Machine-learning estimates (not simulated directly):

With ML-r²SCAN with HSE06 band edges, we obtain for a Co-for-In substitution in Ca3In2Ge3O12 [Ia-3d] (in the growth regime where the defect forms most readily) (remark: further charges may be stable) a formation energy (EF = Eg/2) of 0.74 eV.
Calculations on the (111) surface of Hf2ZrGe2 [P4/mbm] with an ML model of the study of adsorption in HSE06+D4 (starting from r²SCAN's structures) yield an adsorption energy ΔE_H calculated with HSE06+D4 of -1.42 eV.
With an ML model of a learned potential, we obtain for melt-quenched amorphous Si-Sc-O-N (cation ratio Si:Sc = 91:9, N/(N+O) = 0.22) a density ρ of 2.53 g cm⁻³.
Calculations on BaLaRhTiO6 [P21/m] with ML-r²SCAN, quasi-harmonic to first order yield a r2SCAN-calculated average linear thermal expansivity at T = 300 K of 8.6 ppm/K.
With ML-r²SCAN+rVV10, we obtain for tetragonal SnO (001) covered by C15 ScNi2 (111) (remark: this method failed a lab check) an ideal work of separation (W_sep) of 1.67 J/m².
Calculations on TlYCdTe3 [I4/mmm] with ML-hybrid DFT (HSE06) yield an ε_inf of 8.9.
Calculations on melt-quenched amorphous Si-La-O-N (cation ratio Si:La = 67:33, N/(N+O) = 0.62) with ML-r²SCAN+rVV10 (remark: a learned potential made the glass) yield a density ρ of 4.37 g cm⁻³.
With ML-r²SCAN+rVV10 with HSE06 band edges, we obtain for the Fe (110)/LiGaO2 (100) interface an n-type barrier height of 1.44 eV.